Estimated by a model fitted to DFT

cubic SiC (F-43m), Ti<sub>i</sub> migration, 3C, +2 charge state by ML-predicted r2SCAN => migration barrier 2.68 eV